All values below are estimates from a machine-learned model of what the named method would give, not calculations or measurements. Some random noise has been added.

Modelling ZnO(10-10) (wurtzite structure) covered first with 9.9 atoms of Cl per square nanometre and then with Sb(0001) (remark: this method failed a lab check: a work of adhesion's change between two substrates) with ML-predicted r2SCAN+rVV10, one finds that the interfacial work of separation is 0.39 J/m².
In the ML-predicted r2SCAN description of a layer of Re(0001) on a substrate of rock salt-type MgO(110) with 4.6 atoms of Zr per square nanometre sandwiched between them (remark: not checked against measurements), the relaxed adhesion energy (work per area to split the interface, minimized over which surface keeps the impurity) is 2.55 J/m2.
Our ML-predicted HSE06 estimate of the pair binding energy for silicon containing a single Mg atom replacing Si and an extra B atom between lattice sites as nearest neighbours (remark: all defects neutral) is 4.2 eV.
We consider the vacancy-centred SiNV cluster in germanium, for which the ML-predicted HSE06 total complex binding energy (summed formation energies of the neutral constituents minus that of the neutral cluster) is 1.3 eV.
Based on ML-predicted HSE06, the binding energy (neutral pair relative to its separate neutral parts, positive if bound) for the 1NN complex of the In-on-Ge substitution with a single Mn atom replacing Si in SiGe, ordered as zinc blende (the real alloy is random) is estimated at 0.1 eV.
Q: What is the ML-predicted r2SCAN work of separation (relaxed, with the impurity staying on whichever surface gives the lower energy) for the Cr(110)/PbWO4(101) (scheelite structure) junction incorporating C at 0.61 monolayer coverage (remark: not checked against measurements)? A: 0.2 J/m2.
For the stepwise interstitial binding energy of a single Nb interstitial added to a complex of one vacancy and one S on adjoining lattice sites in silicon (remark: all defects neutral), ML-predicted HSE06 yields 2.92 eV.
The binding energy (neutral pair relative to its separate neutral parts, positive if bound) that ML-predicted HSE06 assigns to Hf on a host lattice site as a nearest neighbour of the O interstitial in Ge is 1.8 eV.
The ML-predicted HSE06 number for the neutral-state binding energy of the Ru interstitial paired with Se at a site normally held by O at nearest-neighbour distance in CeO2 is about -0.1 eV.
For C on the Si sublattice as a nearest neighbour of Na substituting for Si in β-Si3N4, we find the ML-predicted HSE06 neutral-pair binding energy (positive when the pair is more stable than its separate neutral parts) to be 1.0 eV.
The ML-predicted HSE06 value of the defect-defect binding energy for interstitial Ag and substitutional Be on the Ge site side by side in SiGe, ordered as zinc blende (the real alloy is random) (remark: all defects neutral) is 1.4 eV.
With the ML-predicted HSE06 functional, the pairwise binding energy for a complex of O at an interstitial site and interstitial vanadium at nearest-neighbour separation in anatase TiO2 (remark: all defects neutral) works out to 3.8 eV.
